- (113) tetragonal GePd6Ag surface in P4/mmm, no. 123: ML-DFT (r2SCAN) work function 4.85 eV
- In0.6875Ga0.3125P/Zn0.125Mg0.875Te0.3125Se0.6875 on GaAs(001): ML-HSE06+SOC (remark: this method failed a lab check) electron barrier from the first layer into the second 0.44 eV
- amorphous La2O3 on InGaAs2: ML-r2SCAN with hybrid band edges, after melting in r2SCAN (remark: this method failed a lab check) electron barrier 2.70 eV
- amorphous SiO2–Al2O3–ZrO2–GeO2 (49.7 mol% SiO2, 10.5 mol% Al2O3, 21 mol% ZrO2, 18.8 mol% GeO2): ML-r2SCAN with HSE06's shift (remark: a learned potential made the glass; this method failed a lab check) predicted Tauc gap 5.78 eV
- interface of Sn0.125Ge0.875 with Si0.34375Ge0.5625Sn0.09375 grown on Si0.75Ge0.25(001): ML-HSE06+SOC (remark: this method failed a lab check) hole barrier from the first layer into the second 0.39 eV
- SrIn2P2 in P21/m, (10-1) surface, from the bulk band edges: ML-hybrid DFT (HSE06) ionization energy 3.76 eV
- amorphous Bi86W14 (at.%, density 2.433 g/cm³): ML-r2SCAN+rVV10 (remark: a learned potential made the glass) formation energy 0.22 eV/atom
- tetragonal RhCaSr2 in P4/nmm, no. 129: ML-DFT (r2SCAN) energy of formation -0.25 eV/atom
- (111) orthorhombic HfSr6O8 surface in Fmmm, no. 69: ML-DFT (r2SCAN) surface energy 0.95 J/m2
- monoclinic SrYSe4Zn2 in C2/c, no. 15: ML-DFT (r2SCAN) energy of formation -1.49 eV/atom
- orthorhombic Ca2GeS4 in Ama2, no. 40, Vac_S: ML-DD-RSH-CAM (remark: further charges may be stable) transition level above valence band (+1/0) 1.88 eV
- hexagonal NbTiGe4 in P6222, no. 180: ML-DFT (r2SCAN) energy of formation -0.33 eV/atom